Ta6O13(TeO3)2 in No. 176, W dopant on a Ta site (W_Ta); ML-HSE06 (remark: further charges may be stable); (0/−) level relative to the valence band maximum 3.6 eV
Ti4Cu2In5 in P2/m, (10-1) surface; ML-RPBE; *CO adsorption energy ΔE from RPBE -1.1 eV
InxAl1−xSb (x = 0.125)–Ge1−xSnx (x = 0.125) heterointerface on Si(110); ML-HSE06 with spin–orbit coupling (remark: this method failed a lab check); valence band discontinuity ΔE_v (positive if higher in In0.125Al0.875Sb) -0.1 eV
non-crystalline 61ZnO·18ZrO2·16PbO·5HfO2; ML-r2SCAN (remark: a learned potential made the glass); zero-frequency dielectric constant 18
Sr4SnTe5 in No. 33; ML-HSEsol; estimated E_g 1.7 eV
RbVN2 in No. 61, neutral N-site vacancy (v_N), N-rich; ML-r2SCAN; ΔE_f 2.9 eV
Cs2CdGeSe4 in No. 29; ML-r2SCAN; high-frequency dielectric constant ε_∞ 4.6
Hf3RhN in No. 63; ML-r2SCAN; estimated E_g 0.0 eV
Fe in No. 194, isolated Hf impurity; ML-r2SCAN; solution energy relative to the elemental solute 0.1 eV
KGdBeF6 in No. 11, interchange of one Gd atom and one Be atom, charge: 0; ML-r2SCAN; formation energy of a close antisite pair 3.3 eV
non-crystalline Ge6Si10Te33S51; an ML model of a learned potential; dens. 3.5 g/cm^3
TlCu2O2 in No. 141, O-site vacancy (V_O); ML-HSE06 (remark: further charges may be stable); (+/0) level relative to the valence band maximum 0.4 eV